Approximate values from a learned model for materials that may not exist.

Crystal  Symmetry  Functional  ρ(300 K) [μΩ cm]
trigonal CaAlC2  P-31m  ML-PBEsol  27.8
tetragonal HfTiIr2Pt4  I4/mmm  ML-r2SCAN  15.0
hexagonal WAlSi2  P6_3/mmc  ML-PBEsol + SOC  20.6
cubic Nb12Sn3Sb  Fm-3  ML-r2SCAN  160
hexagonal CrZr2N  P-6m2  ML-PBEsol + SOC  81
trigonal La3PtZn2  P-3m1  ML-r2SCAN  94
La5HfTa6N13  P-1  ML-r2SCAN  74
trigonal VFe3Si2  P-3m1  ML-r2SCAN  69
monoclinic Sr2InGa3  Cm  ML-r2SCAN  40.7
Sc8Sb6SeS2  I4/mmm  ML-r2SCAN  38.3
Sc2CoIn4Si2  I4/mmm  ML-r2SCAN  28.0
LiMgSn2  Fm-3m  ML-r2SCAN  15.0